Properties predicted by machine learning for real and hypothetical materials (not simulated directly):

With ML-DFT (r2SCAN), we obtain for AuRh2Sc3 (space group P4/mmm, #123) a C12 of 98 GPa. Calculations on CuGa4Pt3Zr2 (space group P-4m2, #115) with ML-DFT (r2SCAN) yield a C12 of 135 GPa.